Machine-learning estimates, not calculations

1. hcp Os(10$\bar{1}$1) on a tetragonal Mo$_{5}$Si$_{3}$(100) substrate: surrogate r2SCAN+rVV10 work of separation W$_{sep}$ 5.38 J/m2
2. cubic Si(100) on a rock-salt TmN(100) substrate: surrogate r2SCAN+rVV10 work of separation W$_{sep}$ 1.61 J/m2
3. R-3m Pt2Te3(0001) on Fm-3m Co2FeSi(110): surrogate r2SCAN+rVV10 work of separation W$_{sep}$ 1.32 J/m2
4. P63/mmc Os(10-10) on Pm-3m FeRh(111): surrogate r2SCAN+rVV10 work of separation W$_{sep}$ 4.78 J/m2
5. hexagonal Cr$_{2}$AlC(0001) on a rhombohedral Ba$_{3}$W$_{2}$O$_{9}$(01$\bar{1}$2) substrate: surrogate r2SCAN+rVV10 (remark: this method failed a lab check: work of separation) work of separation W$_{sep}$ 1.17 J/m2
6. Pbcn Mo2C(010) on P4/nmm LaCuOS(101): surrogate r2SCAN+rVV10 (remark: this method failed a lab check: work of separation) work of separation W$_{sep}$ 2.18 J/m2
7. rhombohedral NaYS$_{2}$(0001) on a rhombohedral Th$_{3}$N$_{4}$(0001) substrate: surrogate r2SCAN+rVV10 work of separation W$_{sep}$ 0.55 J/m2
8. cubic Ir(111) on a trigonal SnS$_{2}$(0001) substrate: surrogate r2SCAN+rVV10 (remark: this method failed a lab check: work of separation) work of separation W$_{sep}$ 1.75 J/m2
9. Mg(0001) on TaN(110) (rock salt structure): surrogate r2SCAN+rVV10 (remark: this method has passed no lab check, and failed one on pairs that react) work of separation W$_{sep}$ 2.49 J/m2
10. cubic ScNiSb(110) on a tetragonal CuGaS$_{2}$(110) substrate: surrogate r2SCAN+rVV10 work of separation W$_{sep}$ 1.36 J/m2
11. cubic Ir(100) on a CsCl-type TmTl(111) substrate: surrogate r2SCAN+rVV10 work of separation W$_{sep}$ 4.06 J/m2
12. orthorhombic Cu$_{3}$Ge(001) on a tetragonal MgSiAs$_{2}$(110) substrate: surrogate r2SCAN+rVV10 (remark: this method failed a lab check: work of separation) work of separation W$_{sep}$ 1.36 J/m2